Surrogate-model predictions

Within ML-predicted r²SCAN+rVV10, Ti (0001) deposited on hexagonal GaN (0001)B (remark: this method failed a lab check: work of separation) is found to have a separation work of 4.06 J m⁻².

Within ML-predicted r²SCAN+rVV10, NbO (110) deposited on VTc (110) is found to have a separation work of 2.84 J m⁻².

Within ML-predicted r²SCAN+rVV10, CoGa (110) deposited on Ti2AlN (0001) is found to have a separation work of 4.67 J m⁻².

Ru (10-11) deposited on MgSiN2 (100) was studied in ML-predicted r²SCAN+rVV10 (remark: this method failed a lab check: work of separation), where its separation work equals 2.84 J m⁻².